Output of a DFT surrogate for known or invented materials.

ML-HSE06 + spin-orbit coupling gives the GaP/GaAs heterojunction on GaSb(001) (remark: this method failed a lab check) a conduction-band edge of GaAs above that of GaP of -0.09 eV.
ML-r²SCAN gives hexagonal zirconium gold boride ZrAuB$_{3}$ (P6$_{3}$/m, hexagonal) an estimated band-gap energy of 0.00 eV.
ML-r²SCAN predicts that a (100)-oriented orthorhombic CdCoFe$_{2}$V$_{2}$O$_{10}$ surface (Pmn2$_{1}$, orthorhombic) has a valence band maximum below the vacuum level of 6.19 eV.
ML-r2SCAN+rVV10 gives F-43m ZnTe(110) on P4/nmm LaSF(001) (remark: this method failed a lab check) a work per unit area to separate the interface into two free surfaces of 0.30 J m⁻².
ML-r2SCANh predicts that triclinic Sr$_{2}$Zn$_{4}$W$_{4}$PtO$_{16}$F$_{6}$ (P$\bar{1}$, triclinic) has an ε$_{s}$ of 14.2.
ML-r2SCAN+rVV10 gives a neutral sulfur vacancy defect in cubic RbBaPdTaS$_{6}$ (F$\bar{4}$3m, cubic) (S-rich) a defect formation enthalpy ΔH$_{f}$ of 0.51 eV.
ML-DD-RSH-CAM predicts that Li on Cd's site in CdBeS2 (I-42d) (remark: further charges may be stable) has a (0/-) acceptor level above the valence band of 0.63 eV.
ML-r2SCAN+rVV10 gives amorphous Fe55B26Nb19 oxide (remark: a learned potential made the glass) a volumetric mass density of 4.23 g/cm3.
ML-r²SCAN gives a (30$\bar{3}$1)-oriented hexagonal yttrium niobium boride YNb$_{2}$B$_{6}$ surface (P6/mmm, hexagonal) a surface energy γ of 2.45 J m⁻².
an ML model of a dielectric-dependent hybrid + spin-orbit coupling gives the AgTaO$_{3}$/KTaO$_{3}$ heterojunction on KTa$_{0.5}$Nb$_{0.5}$O$_{3}$(001) (remark: this method failed a lab check) a conduction-band edge of KTaO$_{3}$ above that of AgTaO$_{3}$ of -0.10 eV.
ML-r2SCAN+rVV10 with HSE06 band edges predicts that orthorhombic BaZnOS(010) deposited on hexagonal Si$_{3}$N$_{4}$(0001), lattice match 2 has a valence-band edge of BaZnOS above that of Si$_{3}$N$_{4}$ of -0.88 eV.
ML-HSE06 + spin-orbit coupling gives the In$_{0.125}$Al$_{0.875}$As$_{0.0625}$Sb$_{0.9375}$/Cd$_{0.6875}$Mg$_{0.3125}$Se$_{0.8125}$Te$_{0.1875}$ heterojunction on GaSb(110) (remark: this method failed a lab check) a conduction-band edge of Cd$_{0.6875}$Mg$_{0.3125}$Se$_{0.8125}$Te$_{0.1875}$ above that of In$_{0.125}$Al$_{0.875}$As$_{0.0625}$Sb$_{0.9375}$ of -0.91 eV.
ML-r2SCAN+rVV10 gives rhombohedral scandium titanium nitride ScTi$_{2}$N$_{2}$ (R$\bar{3}$m, rhombohedral) an estimated band-gap energy of 0.00 eV.
ML-r²SCAN gives Tb3Mn4Si2Ni3 (P4/nmm) a resistivity ρ at 300 K of 140 μΩ-cm.
ML-r2SCAN with HSE06 band edges predicts that interstitial O in Tl3Sc5O12 (Pm) (remark: further charges may be stable) has a (0/-) acceptor level above the valence band of 1.74 eV.
ML-r²SCAN predicts that the HfO$_{2}$–Mo$_{3}$Ti interface (remark: a learned potential made the glass) has an unrelaxed W$_{sep}$ of 3.06 J m⁻².
ML-r2SCAN+rVV10 gives amorphous Ge60Ta35Co5 oxide (remark: a learned potential made the glass) a volumetric mass density of 5.28 g/cm3.
ML-r2SCAN+rVV10 with HSE06 band edges gives brownmillerite Ca$_{2}$Al$_{2}$O$_{5}$(010) deposited on monoclinic TaON(100), lattice match 2 a valence-band edge of Ca$_{2}$Al$_{2}$O$_{5}$ above that of TaON of -0.48 eV.
ML-r2SCAN+rVV10 with HSE06 band edges predicts that orthorhombic perovskite NaMgF$_{3}$(010) deposited on rhombohedral Sb$_{2}$Te$_{3}$(0001) has a valence-band edge of NaMgF$_{3}$ above that of Sb$_{2}$Te$_{3}$ of -4.85 eV.
ML-r²SCAN predicts that monoclinic Ti$_{2}$NbFe$_{4}$Ni intermetallic (Pm, monoclinic) has an estimated band-gap energy of 0.00 eV.
ML-HSE gives monoclinic nickel vanadium oxide NiV$_{5}$O$_{12}$ (C2, monoclinic) an estimated band-gap energy of 1.74 eV.
ML-r2SCAN+rVV10 predicts that the BaWO$_{4}$(101)/Co(0001) interface (remark: this method failed a lab check) has a reversible work per unit area to separate the interface into two free surfaces of 0.56 J m⁻².
ML-r2SCAN with HSE06's shift predicts that amorphous Ge20As18Se62 (remark: a learned potential made the glass; this method failed a lab check) has an estimated Tauc band gap of 1.66 eV.
ML-r²SCAN gives triclinic yttrium silver magnesium fluoride YAgMgF$_{6}$ (P$\bar{1}$, triclinic) (remark: without LO-TO splitting) a highest optical phonon frequency at Γ of 518 cm-1.